Formula & Symmetry & Case & Functional & Remark & Result \\
\hline
tetragonal In$_{2}$ZnTe$_{4}$ & I-4 & Zn vacancy diffusion, ion charge: 2, path: the easiest & ML-HSE06 on a learned potential's paths & - & migration barrier 1.39 eV \\
trigonal Hf$_{5}$PtRa$_{6}$O$_{18}$ & P3m1 & at T = 300 K & ML-r²SCAN & - & lattice thermal conductivity κ$_{l}$ in the absence of isotopic disorder 2.99 W/m-K \\
GaN$_{0.3125}$As$_{0.6875}$–In$_{0.5}$Al$_{0.1875}$Ga$_{0.3125}$As heterointerface on GaAs$_{0.375}$Sb$_{0.625}$(001) & - & - & ML-HSE06 + SOC & this method failed a lab check & electron barrier from GaAs$_{0.6875}$N$_{0.3125}$ into In$_{0.5}$Al$_{0.1875}$Ga$_{0.3125}$As -0.05 eV \\
TaAl & P4/nmm & Al and Ta on each other's sites, charge: 0 & ML-r²SCAN & - & site-exchange energy for two neighboring atoms 1.64 eV \\
orthorhombic MgNaRbBr$_{3}$Cl & Pmc2$_{1}$ & (100) surface plane & ML-r²SCAN & - & surface energy σ 0.23 J m⁻² \\
orthorhombic InScGa$_{2}$O$_{6}$ & Pnma & at T = 300 K & ML-r²SCAN+U & - & lattice thermal conductivity κ$_{l}$ in the absence of isotopic disorder 4.4 W/m-K \\
non-crystalline Ge$_{0.1}$Si$_{0.18}$Se$_{0.72}$ & - & - & ML-r²SCAN+D3 & a learned potential made the glass & predicted E$_{g}$ excluding tail states 1.97 eV \\
triclinic Co2TbGe2 & P1, triclinic & - & ML-r²SCAN & 4f levels left out & predicted band-gap energy 0.00 eV \\
GaAs–AlP$_{0.5}$As$_{0.5}$ heterointerface on Ge(110) & - & - & ML-HSE06 + SOC & this method failed a lab check & hole barrier from GaAs into AlAs$_{0.5}$P$_{0.5}$ 0.76 eV \\
non-crystalline Mg$_{0.51}$P$_{0.26}$Si$_{0.23}$O$_{1.62}$ & - & - & ML-r²SCAN+rVV10 & a learned potential made the glass & Young's modulus (Y) 85 GPa \\
orthorhombic VCd$_{2}$BiO$_{6}$ & Cmc2$_{1}$ & - & ML-r²SCAN & - & electron effective mass m* 1.91 m₀ \\
SrGe$_{0.5}$Hf$_{0.5}$O$_{3}$–SrGe$_{0.75}$Hf$_{0.25}$O$_{3}$ heterointerface on PbZr$_{0.75}$Sn$_{0.25}$O$_{3}$(001) & - & - & an ML model of a dielectric-dependent hybrid + SOC & this method failed a lab check & electron barrier from SrHf$_{0.5}$Ge$_{0.5}$O$_{3}$ into SrHf$_{0.25}$Ge$_{0.75}$O$_{3}$ -2.24 eV \\
Ti$_{3}$Mo electrode on amorphous Al$_{2}$O$_{3}$ & - & - & ML-r²SCAN & a learned potential made the glass; this method failed a lab check & effective work function of the metal on the dielectric 3.72 eV \\
cubic Rh$_{3}$CrSe$_{4}$ & P-43m & (110) surface plane & ML-r²SCAN & - & electron work function 4.88 eV \\
monoclinic Cr$_{2}$P$_{5}$O$_{15}$ & P2/c & - & ML-r²SCAN+U & - & formation energy -2.38 eV atom⁻¹ \\
interface between AgMg(110) and Ti-terminated PbTiO$_{3}$(100) & - & - & ML-r²SCAN+rVV10 with HSE06 band edges & - & Schottky barrier Φ$_{n}$ 0.37 eV \\
non-crystalline Y$_{0.43}$Al$_{0.27}$Si$_{0.24}$Ti$_{0.06}$O$_{1.65}$ & - & - & ML-HSE06 & a learned potential made the glass & predicted electronic band gap taking tail states into account 4.90 eV \\
β-In0.25Ga1.75O3/β-Al1.25Ga0.75O3 on β-Al0.5In0.25Ga1.25O3(010) & - & - & an ML model of a dielectric-dependent hybrid + SOC & this method failed a lab check & electron barrier from β-In$_{0.25}$Ga$_{1.75}$O$_{3}$ into β-Al$_{1.25}$Ga$_{0.75}$O$_{3}$ 1.48 eV \\
non-crystalline Ge$_{0.1}$Te$_{0.85}$Se$_{0.05}$ & - & - & ML-r²SCAN+rVV10 & a learned potential made the glass & formation energy E$_{f}$ 0.10 eV atom⁻¹ \\
NiRh electrode on amorphous ZrO$_{2}$ & - & - & ML-r²SCAN & a learned potential made the glass & rigid work of separation 1.92 J m⁻² \\
monoclinic V$_{5}$SiO$_{12}$ & P2/m & (11-1) surface plane & ML-r²SCAN+U & - & ionisation energy 6.05 eV \\
orthorhombic Sn$_{2}$S$_{3}$ & Pnma & interstitial S (S$_{\mathrm{i}}$) diffusion, path: the easiest & ML-HSE06 on a learned potential's paths & - & migration barrier 0.52 eV \\
non-crystalline Si$_{0.58}$Mg$_{0.37}$P$_{0.05}$O$_{1.655}$ & - & - & ML-r²SCAN+rVV10 & a learned potential made the glass & Young's modulus (Y) 82 GPa \\
bilayer PdAsSe & - & - & ML-r²SCAN+rVV10 & this method failed a lab check & reversible work of separation per unit interface area 0.461 J m⁻² \\
non-crystalline Ta$_{0.87}$Bi$_{0.13}$O$_{2.37}$ & - & - & ML-r²SCAN+rVV10 & a learned potential made the glass & Young's modulus (Y) 86 GPa \\
orthorhombic LiNH$_{7}$B & Pnma & - & ML-HSE06 & - & predicted band-gap energy 7.62 eV \\
hexagonal GaSr$_{3}$K$_{3}$Sb$_{4}$ & P6$_{3}$mc & - & ML-r²SCAN+rVV10 & - & shear modulus μ 15.6 GPa \\
Rb5TlF6 & C2/m & - & ML-r²SCAN & - & valence-band hole effective mass 8.5 m₀ \\
trigonal Tm$_{8}$PbBa$_{3}$O$_{16}$ & P-31m & - & ML-r²SCAN & 4f levels left out & predicted band-gap energy 3.39 eV \\
triclinic Ag$_{2}$TeSe & P1 & (010) surface plane & ML-r²SCAN+rVV10 & - & electron work function 5.13 eV \\
tetragonal SnBeCu$_{2}$S$_{4}$ & I-42m & (001) surface plane & ML-r²SCAN & - & surface energy σ 0.49 J m⁻² \\
monoclinic WTi$_{5}$C$_{6}$ & C2/m & - & ML-r²SCAN & - & bulk elastic modulus 290 GPa \\